Co12IrRh3 (Ima2) by ML-r²SCAN => abs((N_↑ − N_↓)/(N_↑ + N_↓)) at EF 60.5 %
tetragonal O1 Ru1 Sr2 (P4/nmm, #129) by ML-r²SCAN => abs((N_↑ − N_↓)/(N_↑ + N_↓)) at EF 2.3 %
orthorhombic Ge1 Pd2 Pt1 (Fmmm, #69) by ML-r²SCAN => real part of the dielectric function at 633 nm -1.1
LiNiIO6 (P312) by ML-r²SCAN => largest squared thickness coupling factor 0.32 %
monoclinic O8 Sr1 V3 (C2/m, #12) by ML-r2SCAN+U and HSE06 => IIR of the strongest band 4134 km/mol
Ti3Cu2 (P4/mmm) by ML-PBEsol => Young modulus 135 GPa
orthorhombic ordered PdSn0.75Ge0.25 (Pmm2, #25) by ML-r²SCAN => Poisson's ratio ν 0.356
Zr4In2Sb9Pd39 (Cmmm) by ML-r²SCAN => CIE L* 80.2
monoclinic Ag4 Fe1 Ge2 S7 (C2, #5) by ML-r²SCAN => min(E_non-FM) − EFM -2 meV per magnetic atom
TiIr (Pmma), neutral Ir vacancy, Ir-rich by ML-r²SCAN => unrelaxed formation energy E_f 2.94 eV
tetragonal Ca1 Sc5 Zn3 (P4/mbm, #127) by ML-r²SCAN => spectral reflectance R(λ) at 650 nm 55.7 %
orthorhombic Pd2 Y3 Zn9 (F222, #22) by ML-r²SCAN => unscreened plasma energy of the conduction electrons 3.88 eV
BaScMn4 (F-43m) by ML-r²SCAN => interband imaginary permittivity ε″ at 1.25 eV 28.6
SiC(110) (zinc blende type) with a Pd(001) overlayer by ML-r2SCAN+rVV10 => interface distance d_int 1.81 Å
cubic Rh2 Se4 Zn1 (Fd-3m, #227) by ML-r2SCAN+rVV10 => ρ_calc 6.92 g/cm³
C26H20FeN10Te4S2 (P-1) by ML-r2SCAN+rVV10 => energy separation to the next conduction band of the same spin 0.09 eV